Task: estimate the ML-r²SCAN result for a MnSn electrode on ZrO2 (remark: a learned potential made the glass; this method failed a lab check).
Answer: EWF 4.38 eV

Task: estimate the ML-r²SCAN result for a crystalline Pt3Mg electrode on Al2O3 (remark: a learned potential made the glass; this method failed a lab check).
Answer: EWF 4.90 eV

Q: What does ML-r²SCAN give for a crystalline TaZr electrode on Al2O3 (remark: a learned potential made the glass; this method failed a lab check)?
A: The EWF is 3.72 eV.

Q: What does ML-r²SCAN give for a crystalline ScZrN2 electrode on ZrO2, with 2 O/nm² at the interface (remark: a learned potential made the glass; this method failed a lab check)?
A: The EWF is 3.85 eV.

Q: What does ML-r²SCAN give for a largely disordered Hf3Au electrode on ZrO2 (remark: a learned potential made the glass; this method failed a lab check)?
A: The EWF is 3.65 eV.

Q: What does ML-r²SCAN give for crystalline Ta3NbC4 on amorphous HfO2 with 4.5 O/nm² between them (remark: a learned potential made the glass; this method failed a lab check)?
A: The EWF is 4.03 eV.

Q: What does ML-r²SCAN give for a PtCa electrode on SiO2 (remark: a learned potential made the glass; this method failed a lab check)?
A: The EWF is 3.05 eV.

Q: What does ML-r²SCAN give for a Zr3Sn electrode on HfSiO4, with 7 O/nm² at the interface (remark: a learned potential made the glass; this method failed a lab check)?
A: The EWF is 4.03 eV.